Machine-learning estimates, not calculations

Q: What does ML-predicted r²SCAN+rVV10 give for Pmmn TaNi3(001) on Fm-3m Co2FeAl(111)?
A: The ideal work of separation (W_sep) is 3.9 J/m2.

Task: estimate the ML-predicted r²SCAN+rVV10 result for NaI (100) grown on MgO (100).
Answer: ideal work of separation (W_sep) 0.25 J/m2

Task: estimate the ML-predicted r²SCAN+rVV10 result for Ca₄Sb₂O (001) grown on CaBr₂ (010).
Answer: ideal work of separation (W_sep) 0.23 J/m2

Task: estimate the ML-predicted r²SCAN+rVV10 result for PdGa (100) grown on VNi₃ (001).
Answer: ideal work of separation (W_sep) 3.74 J/m2

Task: estimate the ML-predicted r²SCAN+rVV10 result for Co₂AlSi₂ (0001) grown on CaCd₂P₂ (101̄1) (remark: this method failed a lab check: work of separation).
Answer: ideal work of separation (W_sep) 0.99 J/m2

Task: estimate the ML-predicted r²SCAN+rVV10 result for Pnma TiSi(110) on Pnma GdAlO3(100) (remark: this method failed a lab check: work of separation).
Answer: ideal work of separation (W_sep) 1.71 J/m2

Task: estimate the ML-predicted r²SCAN+rVV10 result for Pt (001) on top of BN (110) (zinc blende type) (remark: this method failed its lab check).
Answer: separation work 1.84 J/m2

Q: What does ML-predicted r²SCAN+rVV10 give for Co(0001) on LiTaO3(10−10) (lithium niobate structure) (remark: this method failed a lab check: a work of adhesion's change between two substrates)?
A: The separation work is 1.38 J/m2.

Q: What does ML-predicted r²SCAN+rVV10 give for Zn (0001) on top of rock salt-structured MgO (001) (remark: this method failed a lab check: a work of adhesion's change between two substrates)?
A: The separation work is 0.51 J/m2.

Q: What does ML-predicted r²SCAN+rVV10 give for MoP (0001) grown on Ta₂Ni (110)?
A: The ideal work of separation (W_sep) is 5.7 J/m2.

Task: estimate the ML-predicted r²SCAN+rVV10 result for Au₂O₃ (010) grown on CaPtF₆ (011̄2).
Answer: ideal work of separation (W_sep) 0.88 J/m2

Task: estimate the ML-predicted r²SCAN+rVV10 result for LiTl (110) grown on NdSb (100).
Answer: ideal work of separation (W_sep) 0.84 J/m2